# Output of a DFT surrogate for real and hypothetical materials

With an ML model of an optimally tuned hybrid with spin-orbit coupling, we obtain for GaNa₃O₃ in C2/m, #12 a predicted band gap of 5.9 eV. With ML-r²SCAN+rVV10, we obtain for W₂Rb₄S₁₁ in Pca2₁, #29 an electron effective mass of 4 electron masses. Calculations on H27C20N3O6 in P1 with ML-r²SCAN yield an electronic permittivity of 2.7. Calculations on ML MoSSe (Se side down) in contact with PdTe₂ with ML-r²SCAN+rVV10 with HSE06 band edges (remark: this method failed a lab check) yield an electron barrier of 1.1 eV. Calculations on the interface between Zr₂Rh and ZnO(0001̄) with ML-r²SCAN yield an interface energy of -5.5 J/m². Calculations on amorphous Al₂O₃ covered by Sc₃Pt with ML-r²SCAN (remark: a learned potential made the glass; this method failed a lab check) yield an effective work function of 3.4 eV. Calculations on FePaSr₂O₆ in P1̄, #2 with ML-r²SCAN+U yield a formation energy of -3.2 eV per atom. Calculations on a SnAuY₂(111) slab in Fm3̄m, #225 with ML-r²SCAN+rVV10 yield a work function of 3.4 eV. Calculations on a substitutional Nb impurity at the Ti site (Nb_Ti) in Ti₄Lu₂O₁₁ in C2/c, #15 with ML-HSE06 (remark: further charges may be stable) yield a transition level above valence band (+1/0) of 4.1 eV. Calculations on a GaYSr₂Se₅(110) slab in Cmc2₁, #36 with ML-r²SCAN yield a surface energy of 0.5 J/m². Calculations on Cu(001) on Ti5Si3(10−10) (Mn5Si3 structure) with ML-r²SCAN+rVV10 (remark: this method failed a lab check) yield a work of separation of 3.5 J/m². With ML-r²SCAN+rVV10 with HSE06 band edges, we obtain for a cubic NdSb(100) contact to tetragonal InGaAs₂(100) [zincblende (110)] (remark: this method failed a lab check; 4f levels left out) an electron barrier of 0.1 eV.